A fitted model's guesses for known or invented materials:

Compound, Symmetry, Case, Method, Remark, Result
C₂₄H₁₀Br₂F₈P₄, P1̄, -, ML-r²SCAN+rVV10, -, effective mass of electrons 4.5 m0
Fm3̄m Xe (110) on a P4₂/nmc ZrO₂ (001) substrate, -, -, ML-r²SCAN+rVV10, this method failed a lab check, W_sep 0.14 J m⁻²
TiAlScSrO₆, R3, (101̄4) face, ML-PBEsol, -, specific surface energy 1.28 J m⁻²
ZrMgSrO₄, Cm, "interchange of one Sr atom and one Zr atom, charge: 0", ML-r²SCAN, -, energy cost of swapping two nearby atoms 2.13 eV